formula & symmetry & theory & result \\
\hline
Li$_7$Mn$_4$Ge$_6$Mo$_5$C$_{18}$ & No. 99 & ML-r²SCAN & predicted electronic band gap 0.00 eV \\
CaInSi & No. 44 & ML-r²SCAN & formation energy from the elements -0.42 eV per atom \\